Estimates, from a fitted model

Columns: ML-estimated lattice thermal conductivity [W m⁻¹ K⁻¹]; ML-estimated thermal conductivity λ [W/(m K)]
Na6Si2S7 is 1.04 1.41
PbBi4Se7 is 1.14 0.91
Ca2GeSb4S10 is 0.64 0.78
MgBi3S4 is 0.93 0.90
Hf0.064Nb0.736CoSb is 3.33 4.81
TeSb2Ir is 4.04 5.5
SmGa3Ni2 is 4.48 21.6
CoSb6Pd is 2.43 5.8
CsAg2ScS3 is 0.80 0.51
Be2Pd2Pb (space group P4/mbm) is 3.56 24.4
AlSb2Te is 3.05 3.19
RbLi3Te2 (space group C2/m) is 1.84 1.77
Cs2Te2As is 0.389 0.55
Ga2.6Hf5Sn0.4 is 3.87 7.3
RuGe0.16Sb2Te0.84 (space group Im-3) is 1.35 2.10
La3Co4Sn4 is 2.97 2.17